BaPdF5 (P41)
functional: ML-DFT-HSE06
predicted bandgap energy: 2.54 eV

BiInIrO6 (P-31c)
functional: ML-DFT-HSE06
predicted bandgap energy: 0.65 eV

Ba3S2F14 (P321)
functional: ML-DFT-HSE06
predicted bandgap energy: 5.95 eV

Sr2VBr6 (C2/m)
functional: ML-DFT-HSE06
predicted bandgap energy: 4.12 eV

SrLaO2Br (Cmcm)
functional: ML-HSE06+D3
predicted bandgap energy: 4.79 eV

Mg2BeO3 (Pmn21)
functional: ML-DFT-HSE06
predicted bandgap energy: 5.83 eV

BiRuS (Pc)
functional: ML-GW (G0W0 from HSE06)
predicted bandgap energy: 0.72 eV

RbNbN2 (I222)
functional: ML-DFT-HSE06
predicted bandgap energy: 2.85 eV

Rb2LiAlSb2 (Ibam)
functional: ML-DFT-HSE06
predicted bandgap energy: 1.64 eV

Pb2CdS3 (P3m1)
functional: ML-DFT-HSE06
predicted bandgap energy: 1.33 eV

ferroelectric perovskite cadmium titanium oxide (Pna21)
functional: ML-DFT-HSE06
predicted bandgap energy: 3.95 eV

KAg3Ti2Se6 (P1)
functional: ML-DFT-HSE06
predicted bandgap energy: 1.21 eV